Surrogate-model predictions

Compound, Functional, Remark, Work of separation [J/m²]
film of Cu(111) on K2MgH4(001), surrogate r²SCAN+rVV10, this method failed a lab check: work of separation, 0.48
Pm-3m YPt3(100) on Pnma SrSnO3(010), surrogate r²SCAN+rVV10, this method failed a lab check: work of separation, 3.65